Machine-learned estimates follow: all values approximate what the named method would give, and none is a calculation or measurement. Some random noise has been added.

Here the relaxed adhesion energy (work per area to split the interface, minimized over which surface keeps the impurity) for the Sb(0001)-on-Hf-terminated HfB<sub>2</sub>(0001) (aluminium diboride type) interface carrying 4.9 atoms of Cr per square nanometre (remark: this method has passed no lab check, and failed one on pairs that react) is given by ML-predicted r2SCAN+rVV10 as 2.6 J/m^2.
Using ML-predicted r²SCAN, we find that the relaxed interfacial work of separation for the Re(0001)/La<sub>2</sub>SiO<sub>5</sub>(-101) (X1 oxyorthosilicate type) boundary decorated with 4.1 atoms/nm² of Mg (remark: not checked against measurements) is 1.04 J/m^2.
With ML-predicted r²SCAN, the impurity-modified work of separation for a layer of Al(001) on a substrate of NaF(110) (rock salt type) with O impurities at 5.6e14 cm⁻² sandwiched between them (remark: not checked against measurements) is 1.3 J/m^2.
The work of separation for an interface holding 7.3 atoms of O per square nanometre between Pd(111) and Y<sub>2</sub>SiO<sub>5</sub>(001) (X2 oxyorthosilicate type) (remark: not checked against measurements), according to ML-predicted r²SCAN, is about 0.8 J/m^2.
The ML-predicted r²SCAN functional places the relaxed work of separation (cost per unit area of detaching the film, with the impurity on the more favourable face) for the TiN(001)/TiO2-terminated SrTiO<sub>3</sub>(001) (cubic perovskite type) stack with a sheet density of 5.3e14 Ti atoms per cm² between the layers (remark: not checked against measurements) at 1.31 J/m^2.
Here the interfacial work of separation for the interface between Al(111) and HfSi<sub>2</sub>(101) (C49 type) containing F impurities at 6.7e14 cm⁻² (remark: this method has passed no lab check, and failed one on pairs that react) is given by ML-predicted r2SCAN+rVV10 as 1.23 J/m^2.
Our ML-predicted r2SCAN+rVV10 estimate of the work of separation after relaxation for a film of Mo(110) on ZrO<sub>2</sub>(101) (tetragonal zirconia structure) with an amount of C equivalent to 0.20 ML at the interface (remark: this method failed a lab check: a work of adhesion's change between two substrates) is about 1.6 J/m^2.
Checked the ML-predicted r2SCAN+rVV10 work of separation (relaxed separated slabs minus the joined interface, per unit area, with the impurity on its preferred side) for a film of Sn(100) on HfO<sub>2</sub>(001) (baddeleyite structure) with 9.5 atoms/nm² of H at the interface (remark: this method failed a lab check: a work of adhesion's change between two substrates) and got 0.56 J/m^2.
At the ML-predicted r2SCAN+rVV10 level, the separation energy per unit area (after relaxation, impurity kept on the side that minimizes the energy) for BaO-terminated BaSnO<sub>3</sub>(001) (cubic perovskite type) covered first with O at an areal density of 9.8 nm^-2 and then with Ru(0001) (remark: this method failed a lab check: a work of adhesion's change between two substrates) is 0.2 J/m^2.
The table lists the ML-predicted r²SCAN relaxed separation work (lower of the values for leaving the impurity on the film or on the substrate) for the RuAl(110)/LaScO<sub>3</sub>(001) (orthorhombic perovskite type) interface after the addition of a sheet density of 1.3e15 S atoms per cm² (remark: not checked against measurements) as 0.2 J/m^2.
Applied to the Pb(001)/NiSi(011) (MnP type) junction incorporating S at a dose of 2.5e14 cm^-2 (remark: this method has passed no lab check, and failed one on pairs that react), ML-predicted r2SCAN+rVV10 gives the work of adhesion (energy per area to part the interface into relaxed surfaces, leaving the impurity where the energy is lower) as 1.2 J/m^2.
In the ML-predicted r²SCAN description of the Pt(111)/Nb<sub>2</sub>O<sub>5</sub>(111) (B-type pentoxide type) junction incorporating O at a dose of 9.9e14 cm^-2 (remark: not checked against measurements), the work of adhesion (energy per area to part the interface into relaxed surfaces, leaving the impurity where the energy is lower) is 0.1 J/m^2.
For the work of separation (relaxed separated slabs minus the joined interface, per unit area, with the impurity on its preferred side) for an overlayer of Sb(0001) on MoO<sub>2</sub>(010) (tugarinovite type) with S at an areal density of 14.0 nm^-2 at the buried interface (remark: this method has passed no lab check, and failed one on pairs that react), the ML-predicted r2SCAN+rVV10 value is 0.3 J/m^2.
With the ML-predicted r²SCAN functional, the relaxed film-substrate work of separation for Ag(001)/SrO(001) (rock salt type) with 1.1e15 atoms/cm² of H between film and substrate (remark: not checked against measurements) works out to 0.6 J/m^2.
